About these data: all values are estimated by a machine-learned model of the named method and are neither calculated nor measured. Some random noise has been added.

For WGe2 (MoSi2 type) on Si(110) with germanium on the Si sublattice at the interface (remark: an idealized interface), the interface segregation energy (lowest-energy interface site minus semiconductor bulk site) at the estimated r2SCAN level of theory is about 0.2 eV.
The short answer is that the estimated r2SCAN dopant segregation energy (best interface site relative to the semiconductor interior, negative if the interface is preferred) for interstitial gold at the interface that SiGe(001) forms with Yb3Ge5 (remark: an idealized interface) is about -3.6 eV.
The binding energy of the complex (neutral pair from neutral constituents, energy cost of separating the pair) for Cl on Si's site next to Zr on Si's site in diamond cubic Si (Fd-3m), according to estimated HSE06, is about 2.69 eV.
Within the estimated HSE06 approximation, the E_bind (neutral pair from neutral constituents, positive means attraction) for a vacancy of Ga next to interstitial Zr in zinc-blende GaP (F-43m) takes the value 5.5 eV.
For Cr(110) bonded to Ti-terminated Mn5Si3-structured Ti5Si3(0001) with 3.5 atoms of phosphorus per square nanometre in between (remark: this method has passed no lab check, and failed one on pairs that react), the work of separation (relaxed, with the impurity staying on whichever surface gives the lower energy) expected from estimated r2SCAN+rVV10 is 2.3 J m⁻².
For reference, the estimated r2SCAN bulk-to-interface segregation energy for interstitial niobium located at the SiGe(001)/Mo boundary (remark: an idealized interface) is -2.9 eV.
Evaluating the interfacial segregation energy (energy at the preferred interface site, taking the semiconductor interior as zero) for the amorphous Ga2O3/Si(001) heterointerface hosting sodium at an interstitial site (remark: an idealized interface; a learned potential made the glass) with estimated r2SCAN gives about -4.1 eV.
For a pair made of Cr incorporated on the Si sublattice and vanadium incorporated on the Si sublattice in zinc-blende Si0.5Ge0.5 (F-43m, atomically ordered alloy), the estimated HSE06 binding energy of the complex (isolated defects minus complex) for neutral pair from neutral constituents is about 1.23 eV.
Applied to a nearest-neighbor Ruᵢ–Wᵢ pair in α-quartz germanium(IV) oxide (P3₁21), estimated HSE06 gives the binding energy E_b (positive = bound) for neutral defects as 2.9 eV.
In the estimated HSE06 description of the dopant-decorated vacancy C2V in α-Ge with an extra cobalt atom between lattice sites attached, the trapping energy (energy released when the neutral cluster binds one more neutral interstitial) is 3.8 eV.
[estimated r2SCAN] The work of separation after relaxation for the Ag(111)/Ta-terminated TaN(0001) (ε-TaN type) stack with carbon impurities at 1.3e15 cm⁻² between the layers (remark: not checked against measurements) is 1.0 J m⁻².
Density functional theory with estimated HSE06 puts the binding energy (positive if they attract) (between neutral defects) for the $\mathrm{Pd_{Sn}}$-$\mathrm{Li_{i}}$ associate in α-SnO at 2.53 eV.
The binding energy E$_b$ (neutral defects, > 0 is attractive) for the F$_{P}$-Cu$_{i}$ associate in ZB indium phosphide, according to estimated HSE06, is 1.2 eV.
With the estimated r2SCAN functional, the relaxed separation energy per unit area for the Pt(111)-on-ZrO2(001) (baddeleyite type) interface carrying chlorine at a dose of 2.8e14 cm^-2 (remark: not checked against measurements) works out to 0.10 J m⁻².
